ML estimates for materials that may not exist

trigonal CaTe (space group P3121) / ML-r2SCAN / mean phonon frequency: 122 cm-1
cubic Pd24Al7Sn (space group Pm-3m) / ML-r2SCAN / volume: 14 Å³/atom
monoclinic Mn(TeO3)2 (space group P21/c) / ML-r²SCAN+U / elastic constant (C12): 24 GPa
rhombohedral Co2Sn5SbP6 (space group R3m) / ML-r2SCAN / interband ε2 (1.25 eV): 16